Estimates, from a fitted model

For each compound: ML-estimated stiffness coefficient C11 [GPa]; ML-estimated volume per atom [Å³ per atom]
AgNi$_{3}$ (space group Fm$\bar{3}$m, No. 225), 202 12.39